Estimated by a model fitted to DFT

We ran ML-predicted r2SCAN on diffusing Hf interstitials in charge state +1 in cuprite Cu2O and found that its rate-limiting migration barrier is 0.81 eV.
When Y substituting for La next to a Mn atom at an interstitial site in hexagonal La2O3 is calculated with ML-estimated HSE06, the complex binding energy, Y_La(0) + Mn_i(+1) → Y_La–Mn_i(+1) is 0.32 eV.
We ran ML-HSE06 on the Al_In-As_In pair in zinc-blende InP and found that its complex binding energy with E_F at the conduction band's bottom is 0.07 eV.
When one N atom in place of a host O atom and Na on the Hf sublattice side by side in monoclinic HfO2 is calculated with ML-predicted HSE06, the binding energy (positive if they attract) (N_O(+2) + Na_Hf(-1) → N_O–Na_Hf(+1)) is 3.23 eV.
When Sr at a site normally held by Ga next to the Zr-on-Ga substitution in beta-Ga2O3 (C2/m) is calculated with ML-HSE06, the binding energy (attraction positive) for Sr_Ga(0) + Zr_Ga(+1) → Sr_Ga–Zr_Ga(+1) is 0.22 eV.
When S on O's site next to Sb on La's site in rhombohedral perovskite LaAlO3 is calculated with estimated HSE06, the charge-conserving binding energy for S_O(+6) + Sb_La(+2) → S_O–Sb_La(+8) is -1.14 eV.
We ran ML-estimated HSE06 on interstitial vanadium diffusion in AlAs (q=+2) and found that its migration barrier is 1.71 eV.
We ran ML-HSE06 on lithium replacing a tungsten atom beside aluminum replacing a tungsten atom in 2H-WS2 and found that its charge-neutral pair binding energy is 0.96 eV.